compound; symmetry; case; method; remark; result
ZrNi3 on top of GaN(000-1); -; -; ML-DFT-r2SCAN; -; specific interface energy γi 1.4 J/m2
BL MoZnTeS6; -; -; ML-r2SCAN+rVV10; this method failed a lab check; work of adhesion 0.31 J/m2
1L-GeS on a NbSe2 electrode; -; -; ML-r2SCAN+rVV10; -; unrelaxed interfacial cleavage energy 0.3 J/m2
V4AlC2; #6; -; ML-DFT-r2SCAN; -; bulk resistivity at room temperature 40 micro-ohm cm
RbI; P-3m1; (10-10) surface; ML-r2SCAN+rVV10; -; E_surf 0.2 J/m2
Au alloyed with Zr (T = 400 K); -; -; ML-DFT-r2SCAN; -; ΔG_seg at grain boundaries -0.2 eV
(001)-oriented orthorhombic holmium orthoferrite surface; -; from the bulk band edges; ML-DFT-HSE06; 4f levels left out; IP 6.3 eV
amorphous Si51Al30Ti19 oxide; -; -; ML-DFT-r2SCAN; a learned potential made the glass; formation energy -3.0 eV atom⁻¹
(001)-oriented RbAgPdSe2 surface; #11; -; ML-RPBE; -; ΔE_OH* (RPBE) 0.8 eV
Sr5YO6; #12; -; ML-DFT-r2SCAN; -; formation energy -3.0 eV atom⁻¹
NiRu deposited on amorphous ZrO2; -; -; ML-DFT-r2SCAN; "a learned potential made the glass; this method failed a lab check"; EWF 4.4 eV
(100)-oriented YMnInS3 surface; #62; from the bulk band edges; ML-DFT-r2SCAN; -; IP 5.0 eV
(1-20)-oriented Co2Cr2O7·2H2O surface; #2; -; ML-r2SCAN+rVV10; -; IP 5.5 eV
(10-10)-oriented Mo5N9 surface; #187; -; ML-RPBE; -; RPBE ΔE_ads(*H) -1.0 eV
H22C21SN6O8; #2; -; ML-r2SCAN+rVV10; -; electron effective mass m* 11 m_e
CaAg2O4; #88; -; ML-DFT-HSE06; -; optical dielectric constant 6.3
(100)-oriented RbCa2Au4 surface; #71; -; ML-DFT-r2SCAN; -; work function 2.9 eV
TiN(001) on Ga-ended Ti2GaC(0001) (211 MAX structure); -; -; ML-r2SCAN+rVV10; this method failed a lab check; interfacial work of separation 1.6 J/m2
monolayer PdSe2 on NbC(100); -; -; ML-r2SCAN+rVV10 with HSE06 band edges; this method failed a lab check; Schottky barrier Φn 0.7 eV
a-Te–La–Al–Y–O (17.2 at.% Te, 7.7 at.% La, 6.6 at.% Al, 5.1 at.% Y and 63.4 at.% O); -; -; ML-r2SCAN+rVV10; a learned potential made the glass; elastic modulus 61 GPa
LiCuCr10Te16; #115; -; ML-DFT-r2SCAN; -; shear modulus G 19 GPa
Cu(001) on CaTiO3(001) (orthorhombic perovskite structure); -; -; ML-r2SCAN+rVV10 with HSE06 band edges; -; Schottky barrier Φn 0.2 eV
a-InPTe (atomic ratio In:P:Te = 29:30:41); -; -; ML-r2SCAN with HSE06's shift; "a learned potential made the glass; this method failed a lab check"; predicted optical gap E_opt from Tauc extrapolation 0.8 eV
(010)-oriented Cu2MnGeO4 surface; #31; -; ML-r2SCAN+U; -; IP 5.0 eV